{"compound": "Mn₂Ba₂RbF₁₁", "space_group": "I4/mmm", "method": "ML-r2SCAN+U", "hole eff. mass (ab plane) [m_e]": 10.5}
{"compound": "LaH₂I", "space_group": "R-3m", "method": "ML-r2SCAN+rVV10", "hole eff. mass (ab plane) [m_e]": 0.47}
{"compound": "La₃Sr₂Si₃O₁₂F", "space_group": "P6₃/m", "method": "ML-r²SCAN", "hole eff. mass (ab plane) [m_e]": 9.6}
{"compound": "CsPbRbI₆", "space_group": "P312", "method": "ML-r2SCAN+U+rVV10", "hole eff. mass (ab plane) [m_e]": 5.5}
{"compound": "Rb2SiBrCl5", "space_group": "I4mm", "method": "ML-r2SCAN+U+rVV10", "hole eff. mass (ab plane) [m_e]": 1.49}
{"compound": "S4N4", "space_group": "I-42m", "method": "ML-r²SCAN", "hole eff. mass (ab plane) [m_e]": 2.33}
{"compound": "Rb₂ScO₂Cl₄", "space_group": "I4/mmm", "method": "ML-r2SCAN+rVV10", "hole eff. mass (ab plane) [m_e]": 4.4}
{"compound": "CeHFBr", "space_group": "R3m", "method": "ML-r2SCAN+rVV10", "hole eff. mass (ab plane) [m_e]": 28.9}
{"compound": "ordered CaSe₀.₇₅S₀.₂₅", "space_group": "R-3m", "method": "ML-r2SCAN+rVV10", "hole eff. mass (ab plane) [m_e]": 0.69}
{"compound": "ScGdSeO₆", "space_group": "P-31c", "method": "ML-r2SCAN+U", "hole eff. mass (ab plane) [m_e]": 4.2}
{"compound": "Sr3Mn2Cu2Sb4", "space_group": "P-3m1", "method": "ML-r²SCAN", "hole eff. mass (ab plane) [m_e]": 0.184}
{"compound": "CaMnS₂O₈", "space_group": "P-3m1", "method": "ML-r2SCAN+U", "hole eff. mass (ab plane) [m_e]": 3.6}
{"compound": "PdScCrO6", "space_group": "P42nm", "method": "ML-r²SCAN", "hole eff. mass (ab plane) [m_e]": 3.07}
{"compound": "Mo₃Al₂CuS₈", "space_group": "R3m", "method": "ML-r²SCAN", "hole eff. mass (ab plane) [m_e]": 2.24}
{"compound": "CsNaMoCl6", "space_group": "P312", "method": "ML-r2SCAN+U+rVV10", "hole eff. mass (ab plane) [m_e]": 8.6}
{"compound": "Co₂Ac₃NaO₉", "space_group": "P-3m1", "method": "ML-r2SCAN+U", "hole eff. mass (ab plane) [m_e]": 2.85}